Estimated by a model fitted to DFT

estimated r2SCAN+rVV10 gives IrGe (011)/GaSb (110) (remark: this method failed a lab check: work of separation) a work of separation of 1.48 J/m². estimated r2SCAN+rVV10 predicts that Pm-3m ZrIr3(100) on F-43m GaP(110) (remark: this method failed a lab check: work of separation) has a work of separation of 4.04 J/m². estimated r2SCAN+rVV10 predicts that V3B2 (100)/BaAg2 (011) has a work of separation of 2.11 J/m². estimated r2SCAN+rVV10 gives CoGe2 (201)/MgAu (110) a work of separation of 1.85 J/m². estimated r2SCAN+rVV10 gives MgBe2N2 (0001)/ScNbO4 (110) a work of separation of 0.76 J/m². estimated r2SCAN+rVV10 gives Pnnm In4Te3(010) on P-4m2 InGaSb2(100) [zincblende (110)] a work of separation of 0.43 J/m². estimated r2SCAN+rVV10 predicts that Hf (0001)/MnAl (001) has a work of separation of 4.15 J/m². estimated r2SCAN+rVV10 gives Sc2C (0001)/LaOCl (001) (remark: this method failed a lab check: work of separation) a work of separation of 0.93 J/m². estimated r2SCAN+rVV10 gives YMg (100)/Hf2Si (211) a work of separation of 2.48 J/m². estimated r2SCAN+rVV10 predicts that Re (0001)/Ta3AlC2 (0001) has a work of separation of 5.61 J/m². estimated r2SCAN+rVV10 gives GeSe (100)/Sr2NI (10-11) a work of separation of 0.33 J/m². estimated r2SCAN+rVV10 predicts that ScGe2 (021)/ErMg (100) has a work of separation of 2.81 J/m². estimated r2SCAN+rVV10 predicts that Pd (111)/W5Si3 (100) has a work of separation of 3.99 J/m². estimated r2SCAN+rVV10 gives CoSi (110)/Ti5Si3 (10-10) a work of separation of 4.13 J/m². estimated r2SCAN+rVV10 gives CoPt (100)/LaPt2 (111) a work of separation of 3.73 J/m². estimated r2SCAN+rVV10 gives AgLaOS (102)/BaMg2Bi2 (0001) a work of separation of 0.99 J/m². estimated r2SCAN+rVV10 gives Ti5Al2C3 (0001)/Pd13Te3 (111) a work of separation of 4.28 J/m². estimated r2SCAN+rVV10 gives Rh (111) bonded to Al2SiO5 (001) (andalusite structure) (remark: this method failed a lab check: a work of adhesion's change between two substrates) a work of separation of 1.05 J/m². estimated r2SCAN+rVV10 gives Sc2S3 (001)/KLuS2 (10-11) a work of separation of 0.49 J/m². estimated r2SCAN+rVV10 gives R-3m TlBiS2(0001) on P-3m1 La2O2S(0001) a work of separation of 0.27 J/m². estimated r2SCAN+rVV10 gives I4/mmm TiAl3(101) on I-42m Zr3GeO8(101) (remark: this method failed a lab check: work of separation) a work of separation of 2.33 J/m². estimated r2SCAN+rVV10 predicts that TiAl (110)/cubic ZnS (110) (remark: this method failed a lab check: work of separation) has a work of separation of 1.41 J/m². estimated r2SCAN+rVV10 predicts that Ir3Si (101)/RuO2 (101) has a work of separation of 2.7 J/m². estimated r2SCAN+rVV10 predicts that PtGe (011)/NiCl2 (0001) (remark: this method failed a lab check: work of separation) has a work of separation of 0.3 J/m². estimated r2SCAN+rVV10 predicts that RuO2 (101)/ZrTe (10-10) has a work of separation of 0.47 J/m². estimated r2SCAN+rVV10 predicts that SrPd2 (100)/Co2FeAl (100) has a work of separation of 3.07 J/m². estimated r2SCAN+rVV10 predicts that TaSb2 (10-1)/NbGe2 (10-10) has a work of separation of 1.52 J/m². estimated r2SCAN+rVV10 predicts that ScAl3 (100)/FePd (001) has a work of separation of 4.35 J/m². estimated r2SCAN+rVV10 gives Ba5Ta4O15 (0001)/LaGaO3 (110) a work of separation of 1.11 J/m². estimated r2SCAN+rVV10 predicts that ZrNi3 (10-10)/Sr2NBr (10-14) (remark: this method failed a lab check: work of separation) has a work of separation of 1.69 J/m². estimated r2SCAN+rVV10 predicts that ScGe2 (021)/ScAl3 (110) has a work of separation of 2.5 J/m². estimated r2SCAN+rVV10 predicts that RbTmO2 (10-14)/La2SiO5 (100) has a work of separation of 1.26 J/m².